Estimates, from a fitted model

Columns: ML-estimated E_g [electron-volts]; ML-estimated polycrystalline shear modulus [GPa]; ML-estimated atomic volume [Å³]; ML-estimated highest Γ-point phonon frequency [cm⁻¹]
Zn0.02Hg0.98S (space group P3121) is 1.9 14 24 348
EuAlBiF6 is 3.0 25 15.5 542
CoCuSe2 is 0.29 27 18.1 278
LaCdIn2AsO4 is 1.4 39 17.0 578
YbIrBiO5 is 1.1 50 13.2 707
Ni3.75Co1.25Br2O4 is 2.8 32 14.2 619
Ca4SbAsO is 1.5 38 24 374
Ca0.8Ba0.2Ag1.86P2 is 1.3 36 19.9 362
Ga1.8Cu0.4O2.6 is 2.6 67 10.8 742
Al0.05Cd0.95Sb0.04Te0.96 is 1.5 14 33 227
NaZnAsO4 is 4.6 22 14.0 899
EuZnGeO4 is 2.9 36 14.6 771
Ag2PtO2 is 0.43 22 13.8 530
Rb3Ta3(BiO6)2 is 3.3 50 15.3 821
Mn2CaO2 is 1.3 56 13.1 486
Cd(GeN)2 is 1.8 51 15.3 706
La0.73Ga0.27N is 2.0 59 16.2 636
Co(InS2)3 is 1.4 26 21 359
K0.1Li0.9Zn2GaO4 is 3.9 43 11.7 687
CaZnSeO is 3.5 31 18.9 579
Cd4Nb2I3 is 1.3 18 27 241
Ca0.2Sn0.8Se is 0.76 24 27 172
Sc2NiS4 is 1.2 38 18.9 383
NaZn2BCl2O3 is 6.2 14 18.7 1300
Cr0.4In1.6O3 is 2.6 72 12.0 679
Ge2SiN4 (space group Aea2) is 3.9 110 11.6 1010
Zr0.97Se1.4O0.6 is 1.5 36 20 493
Gd2Sn2Se0.01O6.99 is 4.9 90 13.0 738
CdGe4Pt3O12 is 2.3 59 11.8 774
YbTb(FeO3)2 is 1.9 80 11.3 659
YCl2.9Br0.1 is 6.1 10 31 305
Eu0.21Sn0.79S is 1.1 24 25 259